According to ML-r2SCAN meta-GGA, Cr₉In₃Hg₃Te₂S₁₇ (001) in Pnma has a surface energy of 0.45 J/m2. At the ML-HSE06 hybrid DFT level, RbC4O3SCl9 in P21/c shows a predicted band gap of 5.20 eV. At the ML-r2SCAN+rVV10 level, FrAuBr₃ in I4/mmm shows a mean electron mass of 0.173 m_e. At the ML-r2SCAN meta-GGA level, YIn₃Li₂ (101̄4) in P6₃/mmc shows a work function of 3.76 eV.